Estimates, from a fitted model

ML-estimated Debye temperature [K]
Dy0.84Ho0.16, 178
Ti9SeN6O5, 611
Ce5Ir2, 148
Mn3Mg, 390
CsP2Fe2, 325
Hf0.8Zr0.2F4, 379
NbNdTiMnZr, 225
LaCu0.4Te1.9O0.1, 212
Mo2FeC, 478
SrPt4Si12, 300
ZrNi3.68Cu0.32P2, 444
Mg3Bi1.98Te0.02, 172
Ga0.56Hf0.44, 294
Ni0.1Cu0.9, 354
YbP13, 336
GdNi2P1.8Ge0.2, 379
YbRhGe2, 232
Eu3Rh8Si6 (Fmmm, No. 69), 339
BaGe13, 292
SrGa0.71Al0.29Ge, 275
MgPdY, 228
SrPtGa3, 255
Ni0.11Ti0.89 (Im-3m, No. 229), 336
LuNi0.17Cr0.51Ge3.13, 297
SrSe13, 158
Y2CoPO6, 497
Li3Co3B2As5, 305
LuTiMo11, 375
Cm MgAg2SnSe3S, 188
V2B, 788
Ca12FeS11Se2, 381
Sc4Co2O, 350